## Ba4O9Ta2 (P21/c), Ba(i) center, growth conditions most conducive to defect formation
ML-r2SCAN with HSE06 band edges results
remark: further charges may be stable
midgap formation energy: 1.84 eV